crystal & symmetry & theory & result \\
\hline
HfP2O6 & P21 & ML-r²SCAN & high-frequency dielectric constant 2.91 \\
HfV2O7 & C2/c & ML-r²SCAN & optical dielectric constant calculated with r2SCAN 4.22 \\
AcBiCr$_2$O$_6$ & R3 & ML-r2SCAN+U and HSE06 & high-frequency dielectric constant 5.58 \\
anticotunnite Rb$_2$S & - & ML-HSE06 & high-frequency dielectric constant 3.27 \\
ZnNiF4 & Cmmm & ML-HSE06, on the structure from r2SCAN+U & high-frequency dielectric constant 2.36 \\
Hf6Mg2Sc2O17 & C2/c & ML-r²SCAN & high-frequency dielectric constant 4.09 \\
Gd$_4$Ta$_2$O$_{11}$ & P$\bar{1}$ & ML-HSE06 & high-frequency dielectric constant 4.18 \\
GeS & Cmc21 & ML-r2SCAN and r2SCAN+rVV10 & high-frequency dielectric constant 10.1 \\
SnSbSe$_2$F & C2/m & ML-HSE06+D3 & high-frequency dielectric constant 11.3 \\
BiSb3Se6 & P21/m & ML-HSE06, on the structure from r2SCAN+rVV10 & ion-clamped dielectric constant from the HSE06 hybrid functional 14.6 \\
Y$_2$PaBiO$_7$ & Imma & ML-r2SCAN+U and HSE06 & high-frequency dielectric constant 4.52 \\
ordered GaAs$_{0.75}$P$_{0.25}$ & I$\bar{4}$2m & ML-r²SCAN & optical dielectric constant calculated with r2SCAN 10.9 \\